We used a machine-learned model to estimate what the named method would give for every value below; these are not calculations or measurements. Some random noise has been added.

The short answer is that the surrogate HSE06 interstitial trapping energy (energy before capture minus energy after, neutral charge states throughout) for an extra Zn atom between lattice sites added to a cluster of three Bi substituted next to a vacancy in Ge (Fd-3m) is 2.2 eV.
What does surrogate HSE06 give for the pair dissociation energy (energy needed to split the neutral pair into isolated neutral defects) of Sr substituting for Al paired with one Pt atom in place of a host Al atom at nearest-neighbour distance in wurtzite AlN? about 1.0 eV.
Based on surrogate r2SCAN, the segregation energy for the Au interstitial at the buried interface of amorphous AlO1.29N0.14-covered Si(001) (remark: an idealized interface; a learned potential made the glass) is estimated at about -1.06 eV.
For the Sn(100)/Si3N4(0001) (β-silicon nitride structure) stack with 3.3 S atoms per square nanometre between the layers (remark: not checked against measurements), the surrogate r2SCAN relaxed separation work (lower of the values for leaving the impurity on the film or on the substrate) is 0.7 J/m².
Surrogate r2SCAN relaxed film-substrate work of separation for B-ended aluminium diboride-type ZrB2(0001) coated with Cu(111), with 1.6e14 H atoms per square centimetre at the boundary (remark: not checked against measurements): 2.95 J/m2.
